These calculated values have been blurred a little, so none is exact

crystal, symmetry, case, method, remark, result
aluminum arsenide (AlAs), -, "interstitial gold (Au_i) diffusion, singly negative", approximate DFT (r2SCAN), -, migration barrier for 3D percolation 1.14 eV
HfO2, Pca21, "Ru migration by the interstitial mechanism, polar orthorhombic, charge +1, unpaired electrons: 1", approximate DFT (r2SCAN), -, ΔEm ([0 0 1] direction) 2.7 eV
zircon-type ZrSiO4, -, "interstitial palladium (Pd_i) diffusion, net charge 0", approximate hybrid DFT (HSE06), -, ΔEm ([0 0 1] direction) 0.1 eV
zinc-blende boron arsenide, -, "interstitial molybdenum (Mo_i) diffusion, net charge 0", approximate hybrid DFT (HSE06), "In r2SCAN the search met a form with two or more host atoms on other elements' sites, 2.7 eV under the path's top", migration barrier for 3D percolation 3.42 eV
θ-aluminium oxide, -, "interstitial germanium (Ge_i) diffusion, net charge +4", approximate hybrid DFT (HSE06), "In r2SCAN a form with the displaced host atom further from the guest, or the host further rearranged, lies up to 0.2 eV below the lowest compact form", ΔEm ([0 1 0] direction) 1.63 eV
cadmium telluride (CdTe), -, "migration of the Li_Cd–V_Cd pair, triply negative", approximate DFT (r2SCAN), "The guest and the vacancy have formal charges of one sign, so they may repel, and be kept together only by the definition", migration barrier for 3D percolation 0.54 eV
tetragonal stannous oxide, -, "interstitial cobalt (Co_i) diffusion, singly positive, unpaired electrons: 2", approximate DFT (r2SCAN), -, migration energy for two-dimensional diffusion in the (0 0 1) plane 0.22 eV
YF3, Pnma, "Ti migration by the interstitial mechanism, orthorhombic, charge +2, unpaired electrons: 2", approximate hybrid DFT (HSE06), -, ΔEm ([0 1 0] direction) 1.77 eV
ordered zinc-blende Si0.5Ge0.5, -, "interstitial calcium (Ca_i) diffusion, doubly positive", approximate DFT (r2SCAN), -, migration barrier for 3D percolation 1.57 eV
ZnTe, F-43m, "Sb migration by the interstitial mechanism, zinc-blende, charge -1", approximate DFT (r2SCAN), "The final single points moved r2SCAN's barrier by +0.14 eV, so it depends on the k-points, or on which electronic state a run finds", migration barrier for 3D percolation 0.44 eV
germanium (Ge), -, "interstitial hydrogen (H_i) diffusion, singly negative", approximate hybrid DFT (HSE06), -, migration barrier for 3D percolation 0.5 eV
SiO2, P3221, "As migration by the interstitial mechanism, α-quartz, charge -1", approximate DFT (r2SCAN), -, ΔEm ([0 0 1] direction) 0.96 eV
rutile germanium oxide, -, "interstitial platinum (Pt_i) diffusion, doubly positive", approximate hybrid DFT (HSE06), -, ΔEm ([0 0 1] direction) 1.52 eV
TiO2, I41/amd, "Y migration by the vacancy mechanism, anatase, on Ti's site, paired with a vacancy of Ti, charge -5", approximate DFT (r2SCAN), "The guest and the vacancy have formal charges of one sign, so they may repel, and be kept together only by the definition", ΔEm ([0 1 0] direction) 2.16 eV
gallium(III) nitride (GaN), -, "interstitial tin (Sn_i) diffusion, doubly positive", approximate hybrid DFT (HSE06), -, migration energy for two-dimensional diffusion in the (0 0 1) plane 1.26 eV
rutile stannic oxide, -, "interstitial nitrogen (N_i) diffusion, singly positive, unpaired electrons: 2", approximate hybrid DFT (HSE06), "If the spin changes on the way, to 0 unpaired electrons, the barrier in r2SCAN could be as low as 1.06 eV; If the spin changes on the way, to 0 unpaired electrons, the barrier in HSE06 could be as low as 1.03 eV", ΔEm ([1 -1 0] direction) 1.49 eV
silicon (Si), -, "interstitial nitrogen (N_i) diffusion, singly negative", approximate hybrid DFT (HSE06), -, migration barrier for 3D percolation 0.28 eV
wurtzite beryllia, -, "interstitial magnesium (Mg_i) diffusion, doubly positive", approximate hybrid DFT (HSE06), "In r2SCAN a form with the displaced host atom further from the guest, or the host further rearranged, lies up to 0.2 eV below the lowest compact form", migration energy for two-dimensional diffusion in the (0 0 1) plane 1.04 eV
gallium antimonide (GaSb), -, "interstitial phosphorus (P_i) diffusion, singly positive", approximate hybrid DFT (HSE06), -, migration barrier for 3D percolation 0.43 eV
magnesia (MgO), -, "interstitial aluminum (Al_i) diffusion, triply positive", approximate DFT (r2SCAN), -, migration barrier for 3D percolation 1.36 eV
BN, P63/mmc, "Zr migration by the interstitial mechanism, hexagonal, charge +2, unpaired electrons: 2", approximate DFT (r2SCAN), -, migration energy for two-dimensional diffusion in the (0 0 1) plane 0.59 eV
CaF2, Fm-3m, "Ti migration by the vacancy mechanism, fluorite-type, on Ca's site, paired with a vacancy of Ca, charge 0", approximate DFT (r2SCAN), -, migration barrier for 3D percolation 1.14 eV
zircon-type hafnium orthosilicate, -, "interstitial iron (Fe_i) diffusion, net charge 0, unpaired electrons: 2", approximate DFT (r2SCAN), -, ΔEm ([0 0 1] direction) 0.51 eV
Si2N2O, Cmc21, "Cl migration by the interstitial mechanism, orthorhombic, charge -1", approximate DFT (r2SCAN), -, ΔEm ([0 0 1] direction) 0.97 eV